ML-HSEsol gives Ca₅Zn₁₂GaSb₁₂ in P3̄1m, No. 162 a predicted bandgap of 0.00 eV.
ML-r²SCAN+rVV10 with HSE06 band edges gives La(111) on BN(0001) (layered boron nitride structure) an electron Schottky barrier of 1.67 eV.
ML-r2SCAN predicts that Ag₂YGaS₄ in I4̄, No. 82 has an isotropic average of the lattice thermal conductivity tensor at room temperature without isotopic disorder (phonon Boltzmann equation, r2SCAN meta-GGA) of 0.51 W/(m K).
ML-r²SCAN+rVV10 with HSE06 band edges gives Pbcn Rh2O3(100) on Fm-3m Mg2Sn(110) a valence band offset Ev(Rh₂O₃) − Ev(Mg₂Sn) of -1.44 eV.
ML-HSEsol gives NaSb in P2₁/c, No. 14 a predicted bandgap of 0.95 eV.
ML-r²SCAN+rVV10 gives HfGeTe₄(010) (Cmc2₁)/ZrTe₃(001) (P2₁/m) (remark: this method failed a lab check) an ideal work of separation (W_sep) of 0.24 J m-2.
ML-HSE06 predicts that MgNiSi₂O₆ in C2/c, No. 15 has a high-frequency relative permittivity of 2.95.
ML-r2SCAN predicts that a neutral radium vacancy in Ra₂Bi₂O₅ in Ima2, No. 46 (at the Ra-rich extreme) has an energy of formation of 6.99 eV.
ML-r²SCAN+rVV10 predicts that Cu₂MgGa in Fm3̄m, No. 225 has a predicted bandgap of 0.00 eV.
ML-PBEsol gives TcGaPt in Cmcm a bulk elastic modulus of 236 GPa.
ML-r2SCAN predicts that CaB2O4 in Cccm has a static dielectric constant of 7.9.
ML-PBEsol gives NaCo₃O₆ in Cmcm, No. 63 a bulk elastic modulus of 76 GPa.